Surrogate-model predictions

| compound | system | theory | remark | result |
|---|---|---|---|---|
| GaSb | substitutional Lu on the Ga sublattice diffusing with a Ga vacancy in charge state -3, zinc-blende | estimated r2SCAN | - | hopping barrier for long-range diffusion 2.09 eV |
| alpha-Al2O3 | substitutional B on the Al site adjacent to the Ge-on-Al substitution | surrogate HSE06 | - | equilibrium binding energy at mid-gap 0.38 eV |
| Hf0.5Zr0.5O2 in hafnia's polar orthorhombic form, with Hf and Zr in alternate (001) planes | Cu on the Hf sublattice and one In atom in place of a host Hf atom side by side | ML-HSE06 | - | binding energy evaluated at the host's own trapped hole's level 0.72 eV |
| wurtzite GaN | Cu interstitial and F substituting for N side by side | estimated HSE06 | shallow levels aren't counted | +3/+1 charge-state transition energy above the VBM 1.63 eV |